Estimated by a model fitted to DFT

estimated r2SCAN+rVV10 predicts that a face-centered cubic Pd(111)/hexagonal WC(11-20) stack has a work of separation per unit area of 4.52 J m-2.

estimated r2SCAN+rVV10 gives a cubic Sc<sub>3</sub>InN(111)/trigonal TiSe<sub>2</sub>(0001) stack a work of separation per unit area of 2.02 J m-2.

estimated r2SCAN+rVV10 predicts that a fcc Cu(110)/tetragonal Sr<sub>3</sub>SiO<sub>5</sub>(110) stack (remark: this method failed a lab check: work of separation) has a work of separation per unit area of 1.05 J m-2.

estimated r2SCAN+rVV10 gives a rhombohedral RbErO<sub>2</sub>(0001)/cubic HgF<sub>2</sub>(111) stack a work of separation per unit area of 0.9 J m-2.

estimated r2SCAN+rVV10 predicts that a hexagonal Co(0001)/α-SeO<sub>2</sub>(100) stack (remark: this method failed a lab check: work of separation) has a work of separation per unit area of 1.12 J m-2.

estimated r2SCAN+rVV10 predicts that rhombohedral PdCoO2 (01-15) on top of tetragonal K2PtCl4 (001) (remark: this method failed a lab check: work of separation) has a work of separation per unit area of 0.8 J m-2.

estimated r2SCAN+rVV10 predicts that a hexagonal CrSb(0001)/trigonal Zr<sub>5</sub>Te<sub>6</sub>(11-20) stack has a work of separation per unit area of 1.78 J m-2.

estimated r2SCAN+rVV10 gives a trigonal Ta<sub>2</sub>C(01-11)/trigonal BaMg<sub>2</sub>Bi<sub>2</sub>(10-11) stack (remark: this method failed a lab check: work of separation) a work of separation per unit area of 1.28 J m-2.

estimated r2SCAN+rVV10 predicts that a CsCl-type TiTc(111)/cubic BaF<sub>2</sub>(111) stack (remark: this method failed a lab check: work of separation) has a work of separation per unit area of 1.41 J m-2.

estimated r2SCAN+rVV10 predicts that Pnnm CuSe2(001) on P6/mmm TaB2(10-12) has a work of separation per unit area of 3.21 J m-2.

estimated r2SCAN+rVV10 gives a C49 HfGe<sub>2</sub>(010)/tetragonal CuGaSe<sub>2</sub>(110) stack (remark: this method failed a lab check: work of separation) a work of separation per unit area of 1.49 J m-2.

estimated r2SCAN+rVV10 predicts that I4/mcm Ta5Si3(110) on R-3m PdCoO2(0001) has a work of separation per unit area of 5.8 J m-2.

estimated r2SCAN+rVV10 predicts that a cubic LaPt<sub>2</sub>(110)/cubic La<sub>2</sub>O<sub>3</sub>(110) stack (remark: this method failed a lab check: work of separation) has a work of separation per unit area of 1.53 J m-2.

estimated r2SCAN+rVV10 gives Cmcm DyCl3(001) on Fm-3m NaF(100) a work of separation per unit area of 0.14 J m-2.

estimated r2SCAN+rVV10 gives a cubic TiN(100)/kesterite-type Cu<sub>2</sub>ZnSnS<sub>4</sub>(001) stack (remark: this method failed a lab check: work of separation) a work of separation per unit area of 0.96 J m-2.

estimated r2SCAN+rVV10 predicts that Fd-3m Ge(100) on R-3m Ca2AsI(10-14) has a work of separation per unit area of 0.96 J m-2.